{"formula": "CrFe3B4", "sg": "Pm, no. 6", "xc": "ML-r2SCAN meta-GGA", "compression modulus [GPa]": 248}